ML-r2SCAN predicts that Zr5Rh3B in P6_3/mcm has a D(EF) with spin-orbit interaction of 0.8 per eV per atom.
ML-r2SCAN gives TaAuFeMg in Pmmm a stiffness matrix element C13 of 106 GPa.
ML-r2SCAN gives Ca2YSi6 in P6/mmm a R(633 nm) of 72 %.
ML-r2SCAN+rVV10 shifted to the HSE06 gap gives NaICl6 in C2/m a theoretical maximum power conversion efficiency of a 0.5 μm thick solar cell from direct absorption of 4 %.
ML-r2SCAN + SOC gives Te3SeO6 in Fm-3m a CB spin splitting of 0 meV.
ML-r2SCAN+rVV10 gives AgMg (110)/rhombohedral trifluoride-type AlF3 (01−12) an equilibrium interface separation deq of 1.7 Å.
ML-r2SCAN predicts that Ca3HgO4 in Cmmm has a universal anisotropy index A^U of 0.15.
ML-r2SCAN predicts that CaLaAs2Ga in Imm2 has an unscreened plasma energy of the conduction electrons of 2.3 eV.